Rough figures, taken from calculations and perturbed at random

CdTe [F-43m], Fe migration by the interstitial mechanism, zinc-blende, charge +1, unpaired electrons: 3 by approximate r2SCAN (remark: The search reached its limit of time before it had tried every likely hop, so a lower path is likelier than usual) → migration enthalpy (in all three dimensions) 0.36 eV
monoclinic HfO2, interstitial Fe in the 0 charge state, unpaired electrons: 2 by approximate r2SCAN → diffusion barrier (within the (1 0 0) plane) 2.43 eV
Si2N2O, interstitial Sb, q = -1, orthorhombic by approximate HSE06 → migration enthalpy (along [0 0 1]) 0.81 eV
La2O3 [P-3m1], migration of interstitial hafnium, hexagonal, charge +2, unpaired electrons: 2 by approximate r2SCAN (remark: The lowest form's or the saddle's largest moves, in the smaller cell and then in HSE06, add up to over 0.8 Å, so HSE06's value is less sure) → migration enthalpy (within the (0 0 1) plane) 2.15 eV
wurtzite BeO, Cd_Be bound to a nearest-neighbour Be vacancy with charge -2 by approximate r2SCAN → migration barrier (within the (0 0 1) plane) 2.1 eV
BN [F-43m], N-site P with an adjacent N vacancy, q = +1, zinc-blende by approximate r2SCAN → hopping barrier for long-range diffusion (in all three dimensions) 7.04 eV
TiO2 [P42/mnm], La_Ti–V_Ti pair in the -5 charge state, rutile by approximate r2SCAN (remark: The guest and the vacancy have formal charges of one sign, so they may repel, and be kept together only by the definition) → migration barrier (in all three dimensions) 1.81 eV
AlN [P63mc], -1 state of Sb(i), wurtzite by approximate HSE06 (remark: r2SCAN's barrier changed by +0.52 eV from the smaller supercell to the larger, so it may not be converged in the cell's size) → energy barrier for diffusion (excluding formation) (within the (0 0 1) plane) 2.2 eV
rhombohedral LiTaO3, F interstitial in the -1 charge state by approximate HSE06 → kinetic barrier to long-range diffusion (in all three dimensions) 0.89 eV
rutile GeO2, Cl on O moving with a neighbouring V_O carrying total charge +3 by approximate r2SCAN (remark: The guest and the vacancy have formal charges of one sign, so they may repel, and be kept together only by the definition) → long-range migration barrier (in all three dimensions) 1.78 eV
AlAs, +2 state of the interstitial Ge atom, zinc-blende by approximate r2SCAN → kinetic barrier to long-range diffusion (in all three dimensions) 2.27 eV
SiC [P63mc], substitutional Bi on the Si sublattice diffusing with a Si vacancy in the +1 charge state, 4H, unpaired electrons: 2 by approximate r2SCAN → energy barrier for diffusion (excluding formation) (within the (0 0 1) plane) 7.07 eV